# A fitted model's guesses for known or invented materials (not calculations)

When C28H30N4O4 (space group P-1) is calculated with ML-HSE06, the predicted least direct gap is 3.47 eV.
We ran ML-r2SCAN+rVV10 on BiAuHfTe4 (space group Pnma) and found that its cohesive energy with spin-orbit coupling is 3.47 eV/atom.